C₄H₈Br₂GeO₂ (C2/c, No. 15) by ML-r2SCAN and r2SCAN+rVV10 → εs 5.80
Sb(0001) on MgAl2O4(001) (spinel structure) by ML-r2SCAN+rVV10 (remark: this method failed a lab check) → interfacial cleavage energy 0.31 J/m²
a-SiAlYZrOxNy (Si:Al:Y:Zr = 49:22:21:8, O:N = 70:30) by ML-r2SCAN+rVV10 (remark: a learned potential made the glass) → Young's modulus of elasticity 129 GPa
Ir/AlGaN₂(0001̄) stack by ML-r2SCAN with HSE06 band edges (remark: this method failed a lab check) → Schottky barrier to the conduction band 1.97 eV
P3̄m1 Ge₂As₂Te₅(0001) on P2₁ HfZrO₄(001) [ferroelectric hafnia (100)] by ML-r2SCAN+rVV10 with HSE06 band edges → valence band offset (film relative to the substrate) 3.60 eV
Fm-3m Na2Se(111) on P3121 AlPO4(10-10) by ML-r2SCAN+rVV10 with HSE06 band edges → valence band offset (film relative to the substrate) 5.49 eV
BLi₃Te₃ (Pnma, No. 62), Be-on-B substitution (BeB) by ML-r2SCAN with HSE06 band edges (remark: further charges may be stable) → (0/−1) level relative to the valence band maximum 0.66 eV
Hg₃Se₁₂V₄Zn₃ (R3m, No. 160) by ML-r2SCAN+rVV10 → predicted E_gap 0.19 eV
Ge₇O₂₀PbSr₁₁ (P1, No. 1) by ML-DFT-r2SCAN → hole mass 1.19 mₑ
SrSnO₃/Ba₀.₅Sr₀.₅HfO₃ heterojunction (substrate: Ca₀.₅Pb₀.₅TiO₃(001)) by an ML model of a dielectric-dependent hybrid + spin-orbit coupling (remark: this method failed a lab check) → valence band offset (first layer relative to the second layer) -0.36 eV
AuNa₂Pd₁₀Sr₄ (F4̄3m, No. 216) by ML-DFT-r2SCAN → modulus of rigidity 31.1 GPa
cavoite (CaO₇V₃), Ca and V on each other's sites, charge: 0 by ML-r2SCAN+U → formation energy of a close antisite pair 2.00 eV
In₀.₁₈₇₅Ga₀.₈₁₂₅As/In₀.₁₂₅Ga₀.₈₇₅As₀.₅₆₂₅P₀.₄₃₇₅ heterojunction (substrate: GaAs(001)) by ML-HSE06 + spin-orbit coupling (remark: this method failed a lab check) → valence band offset (first layer relative to the second layer) 0.24 eV
Co₄Nb₂P₃ (P6̄2m, No. 189) by ML-DFT-r2SCAN → incompressibility 247 GPa
GaAs/AlAs₀.₂₅P₀.₇₅ heterojunction (substrate: In₀.₂₅Al₀.₇₅As(001)) by ML-HSE06 + spin-orbit coupling (remark: this method failed a lab check) → valence band offset (first layer relative to the second layer) 0.75 eV
P₈Pb₃S₂₄Sr (C2, No. 5) by ML-r2SCAN+rVV10 and HSE06 → εs 15.9